Machine-learning estimates, not calculations

At the ML-DFT-HSE06 level, the vacancy-antimony pair (V_O–Sb_Ga) in β-gallium sesquioxide (No. 12) (remark: shallow levels aren't counted) shows a transition level (+4/+2) above E_v of 1.5 eV.
According to ML-predicted DFT-HSE06, the sulfur-phosphorus pair (S_O–P_Hf) in o-hafnium(IV) oxide (No. 29) has a pairing energy (P_Hf′′′ + S_O′′ → (P_Hf-S_O)′′′′′, positive means attraction) of 1.39 eV.
According to surrogate DFT-HSE06, the sodium-nitrogen pair (Na_Al–N_O) in α-aluminum(III) oxide (remark: shallow levels aren't counted) has a double donor level (+2/+1) above E_v of 1.45 eV.
At the surrogate DFT-HSE06 level, the sulfur-iron pair (S_O–Fe_Sc) in bixbyite scandium sesquioxide (remark: shallow levels aren't counted) shows a transition level (+2/0) above E_v of 2.08 eV.
At the ML-estimated DFT-HSE06 level, the silicon-nitrogen pair (Si_C–N_C) in carbon (C) (No. 227) shows a pairing energy (p-type limit, E_F = E_v, positive means attraction) of 1.14 eV.
At the ML-predicted DFT-HSE06 level, the scandium-iron pair (Sc_Y–Fe_Y) in cubic yttrium sesquioxide (No. 206) (remark: shallow levels aren't counted) shows a double acceptor level (-1/-2) above E_v of 5.33 eV.
According to ML-estimated DFT-r2SCAN, cobalt hopping between interstitial positions in zinc monoxide (ZnO) (q=+1) has a migration barrier of 0.77 eV.
According to ML-estimated DFT-HSE06, the copper-oxygen pair (Cu_i–O_C) in 4H-carborundum has a pairing energy (O_C^{×} + Cu_i^{×} → (O_C-Cu_i)^{×}, positive means attraction) of 1.71 eV.
According to ML-DFT-HSE06, the oxygen-vacancy pair (O_i–V_Ga) in gallium mononitride (GaN) (remark: shallow levels aren't counted) has a donor level (+1/0) below E_c of 2.18 eV.
At the estimated DFT-HSE06 level, Cl on N's site next to interstitial Cl in Si2N2O (Cmc21) (remark: shallow levels aren't counted) shows a transition level (-1/-3) below E_c of 0.14 eV.
According to ML-DFT-HSE06, the sodium-lithium pair (Na_i–Li_i) in zinc-blende GeSi (alloy with ordered site occupancy) (remark: shallow levels aren't counted) has a transition level (+2/0) above E_v of 0.92 eV.
According to surrogate DFT-HSE06, the tellurium-chlorine pair (Te_N–Cl_N) in aluminium nitride (AlN) (remark: shallow levels aren't counted) has a transition level (+3/+1) above E_v of 4.19 eV.